Estimated by a model fitted to DFT

the L12-ordered CuAu3 (111)/orthorhombic Cu2GeTe3 (121) interface was studied in surrogate r²SCAN+rVV10, where its work of separation equals 1.1 J/m².